Estimates, from a fitted model

For each compound: ML-estimated zero-frequency dielectric constant; ML-estimated enthalpy of formation [eV atom⁻¹]
P-6c2 SrTiSi3O9, 9.3 -3.22
As3Ca4ErS10, 13.6 -1.43
EuTiNbO6, 33.8 -3.29
AgTa0.32Nb0.68O3, 337 -2.12
LaCd4B3O10, 12.3 -2.28
Ce3Sb2I6Cl12, 7.3 -1.51
Te0.8Si0.2O2, 17.8 -1.52
GdTiNbO6, 31.4 -3.34
LaCa3Nb3O12, 34.1 -3.29
Ca2BiNbO6, 43.1 -2.71
TbSn0.02Ti0.98TaO6, 31.9 -3.43
As3AgPt2O12, 7.9 -1.02
SrBi2Sb2O9, 28.9 -1.83
Ca0.2Co0.8MnO3, 21.3 -1.87
Pb0.88Zn0.12TiO3, 96 -2.53
Fm-3m Ba1.85Ca0.15HoNbCe0.018O6.04, 40.8 -3.44
P-1 CdC6O2N10H6Se, 5.2 -0.03
NaLaSO, 14.8 -2.63
Na2NiGeO4, 6.9 -1.87
P2/c BaTiTa2O8, 59 -3.24
EuAl3(BO3)4, 9.9 -3.13
TeN2O8, 5.5 -0.42
RbSbO3, 8.6 -1.84
CeP2H6CO8, 6.3 -1.84
Ba0.1Sr0.9Li2Ta2O7, 35.8 -3.03
Ba4SbPO, 29.7 -1.66
Na1.66Ag0.34MoO4, 7.4 -1.98
ZnC2Cl6O10, 4.39 -0.48
ErCd4B3O10, 11.7 -2.29
Gd2MnCuO6, 19.1 -2.71
Pnma DyOsTaO6, 21.8 -2.65
Cu5Br2O4, 7.9 -0.71